formula & space group & system & functional & remark & VBM depth below vacuum [eV] \\
\hline
Ho2GeCl2 & P-3m1 & (10-11) surface, from the bulk band edges & ML-r2SCAN+rVV10 & 4f levels left out & 4.4 \\